formula; theory; remark; result
In0.8125Al0.1875As/AlP0.625Sb0.375 heterojunction, coherently strained to (110)-oriented Ge; ML-HSE06 + SOC; this method failed a lab check; Ec(AlP0.625Sb0.375) - Ec(In0.8125Al0.1875As) 0.3 eV
In0.1875Ga0.8125As0.25Sb0.75/GaSb on InP0.75Sb0.25(001); ML-HSE06 + SOC; this method failed a lab check; Ec(GaSb) - Ec(In0.1875Ga0.8125As0.25Sb0.75) 0.4 eV
Zn0.8125Cd0.1875Se/In0.375Al0.625As heterojunction, coherently strained to (001)-oriented InAs; ML-HSE06 + SOC; this method failed a lab check; Ec(In0.375Al0.625As) - Ec(Zn0.8125Cd0.1875Se) 0.2 eV
GaSb/In0.25Al0.6875Ga0.0625As0.5625Sb0.4375 heterojunction, coherently strained to (110)-oriented Ge; ML-HSE06 + SOC; this method failed a lab check; Ec(In0.25Al0.6875Ga0.0625As0.5625Sb0.4375) - Ec(GaSb) 0.0 eV
Si0.5625Ge0.4375/Si0.1875Ge0.8125 heterojunction, coherently strained to (110)-oriented Ge; ML-HSE06 + SOC; this method failed a lab check; Ec(Si0.1875Ge0.8125) - Ec(Si0.5625Ge0.4375) 0.2 eV
Zn0.3125Mg0.6875S0.9375Te0.0625/In0.75Al0.25As heterojunction, coherently strained to (110)-oriented GaAs; ML-HSE06 + SOC; this method failed a lab check; Ec(In0.75Al0.25As) - Ec(Zn0.3125Mg0.6875S0.9375Te0.0625) -0.6 eV
GaSb/In0.8125Al0.1875P heterojunction, coherently strained to (001)-oriented Al0.8125Ga0.1875Sb; ML-HSE06 + SOC; this method failed a lab check; Ec(In0.8125Al0.1875P) - Ec(GaSb) -0.2 eV
ZnSe/MgTe on Al0.375Ga0.625P(001); ML-HSE06 + SOC; this method failed a lab check; Ec(MgTe) - Ec(ZnSe) 0.0 eV
InAs/In0.4375Al0.5625As0.5625Sb0.4375 on InAs(001); ML-HSE06 + SOC; this method failed a lab check; Ec(In0.4375Al0.5625As0.5625Sb0.4375) - Ec(InAs) 0.9 eV
CdSe/In0.75Ga0.25As0.5625Sb0.4375 on ZnTe(110); ML-HSE06 + SOC; this method failed a lab check; Ec(In0.75Ga0.25As0.5625Sb0.4375) - Ec(CdSe) 0.0 eV
InAs0.4375P0.5625/In0.4375Al0.5625As0.375P0.625 heterojunction, coherently strained to (001)-oriented Zn0.125Mg0.875Se; ML-HSE06 + SOC; this method failed a lab check; Ec(In0.4375Al0.5625As0.375P0.625) - Ec(InAs0.4375P0.5625) 0.6 eV
GaAs0.125P0.875/AlAs0.6875Sb0.3125 heterojunction, coherently strained to (001)-oriented InP; ML-HSE06 + SOC; this method failed a lab check; Ec(AlAs0.6875Sb0.3125) - Ec(GaAs0.125P0.875) 0.4 eV
Mg0.125Zn0.875O/Mg0.25Cd0.125Zn0.625O heterojunction, coherently strained to (0001)-oriented Mg0.3125Zn0.6875O; ML-HSE06 + SOC; this method failed a lab check; Ec(Mg0.25Cd0.125Zn0.625O) - Ec(Mg0.125Zn0.875O) -0.2 eV
In0.5Ga0.5As/AlAs0.75P0.1875Sb0.0625 heterojunction, coherently strained to (001)-oriented In0.5Al0.5As; ML-HSE06 + SOC; this method failed a lab check; Ec(AlAs0.75P0.1875Sb0.0625) - Ec(In0.5Ga0.5As) 0.5 eV
Al0.9375Ga0.0625Sb/In0.25Al0.125Ga0.625As0.125Sb0.875 on InAs(110); ML-HSE06 + SOC; this method failed a lab check; Ec(In0.25Al0.125Ga0.625As0.125Sb0.875) - Ec(Al0.9375Ga0.0625Sb) -0.4 eV
Al0.9375Ga0.0625As0.875P0.125/Al0.8125Ga0.1875As heterojunction, coherently strained to (001)-oriented GaAs; ML-HSE06 + SOC; this method failed a lab check; Ec(Al0.8125Ga0.1875As) - Ec(Al0.9375Ga0.0625As0.875P0.125) 0.1 eV